Machine-learning estimates for real and hypothetical materials.

Ag₄SiO₄(110) covered by W₅Si₃(110) by ML-r2SCAN+rVV10 with HSE06 band edges (remark: this method failed a lab check) -> Ec − EF at the interface 0.49 eV
CaTiO₃(001) covered by YGe₃(010) by ML-r2SCAN+rVV10 with HSE06 band edges (remark: this method failed a lab check) -> Ec − EF at the interface 0.16 eV
Pnma PtSi(011) on F-43m GaP(110) by ML-r2SCAN+rVV10 with HSE06 band edges (remark: this method failed a lab check) -> Ec − EF at the interface 1.36 eV
Cd₂GeAs₄(100) covered by TaSi₂(0001), fit 2 by ML-r2SCAN+rVV10 with HSE06 band edges (remark: this method failed a lab check) -> Ec − EF at the interface 0.52 eV
MgF₂(100) covered by ZrB₂(101̄1) by ML-r2SCAN+rVV10 with HSE06 band edges (remark: this method failed a lab check) -> Ec − EF at the interface 2.55 eV
Mg₄Ta₂O₉(0001) covered by WP₂(010) by ML-r2SCAN+rVV10 with HSE06 band edges (remark: this method failed a lab check) -> Ec − EF at the interface 4.39 eV
NaCl(100) covered by cubic TaN(100) by ML-r2SCAN+rVV10 with HSE06 band edges (remark: this method failed a lab check) -> Ec − EF at the interface 1.22 eV
CaSe(100) covered by TaN(101̄0) (P6̄2m) by ML-r2SCAN+rVV10 with HSE06 band edges (remark: this method failed a lab check) -> Ec − EF at the interface 0.78 eV
C2/m Ni3Sn4(20-1) on P41212 SiO2(101) by ML-r2SCAN+rVV10 with HSE06 band edges (remark: this method failed a lab check) -> Ec − EF at the interface 3.39 eV
Fm-3m Pd(111) on P63mc AlN(11-20), fit 3 by ML-r2SCAN+rVV10 with HSE06 band edges (remark: this method failed a lab check) -> Ec − EF at the interface 3.37 eV
P6/mmm YSi2(10-10) on Fm-3m Cs2TeCl6(100) by ML-r2SCAN+rVV10 with HSE06 band edges (remark: this method failed a lab check) -> Ec − EF at the interface 1.24 eV
hexagonal MoTe₂(0001) covered by TiGa₃(001) by ML-r2SCAN+rVV10 with HSE06 band edges (remark: this method failed a lab check) -> Ec − EF at the interface 0.33 eV
P-6m2 WC(10-10) on P-3m1 SrZn2P2(0001) by ML-r2SCAN+rVV10 with HSE06 band edges (remark: this method failed a lab check) -> Ec − EF at the interface 0.93 eV
MnTe(0001) covered by Er(0001) by ML-r2SCAN+rVV10 with HSE06 band edges (remark: this method failed a lab check; 4f levels left out) -> Ec − EF at the interface 0.67 eV
SrTiN₂(001) covered by Re(101̄1) by ML-r2SCAN+rVV10 with HSE06 band edges (remark: this method failed a lab check) -> Ec − EF at the interface -0.08 eV
I4/mcm Ta2B(001) on 4H SiC(0001)A by ML-r2SCAN+rVV10 with HSE06 band edges (remark: this method failed a lab check) -> Ec − EF at the interface 1.54 eV
Cu₂GeSe₃(010) covered by Mn₃Ga(001) by ML-r2SCAN+rVV10 with HSE06 band edges (remark: this method failed a lab check) -> Ec − EF at the interface -0.11 eV
Na₂S(110) covered by Mo₃Ga(111), fit 3 by ML-r2SCAN+rVV10 with HSE06 band edges (remark: this method failed a lab check) -> Ec − EF at the interface 0.50 eV
Li₂Se(111) covered by Pt(100) by ML-r2SCAN+rVV10 with HSE06 band edges (remark: this method failed a lab check) -> Ec − EF at the interface 1.39 eV
Ca₄Sb₂O(001) covered by cubic NbN(100) by ML-r2SCAN+rVV10 with HSE06 band edges (remark: this method failed a lab check) -> Ec − EF at the interface 0.33 eV
La₂O₂Te(101) covered by RuAl(110) by ML-r2SCAN+rVV10 with HSE06 band edges (remark: this method failed a lab check) -> Ec − EF at the interface 1.75 eV
Pm-3m YB6(110) on R-3m CaGa2As2(10-14), fit 2 by ML-r2SCAN+rVV10 with HSE06 band edges (remark: this method failed a lab check) -> Ec − EF at the interface 0.86 eV
InGaN₂(100) [wurtzite (11-20)] covered by Ga(111) by ML-r2SCAN+rVV10 with HSE06 band edges (remark: this method failed a lab check) -> Ec − EF at the interface 0.01 eV
Bi₂SiO₅(110) covered by VRh₃(110) by ML-r2SCAN+rVV10 with HSE06 band edges (remark: this method failed a lab check) -> Ec − EF at the interface 1.00 eV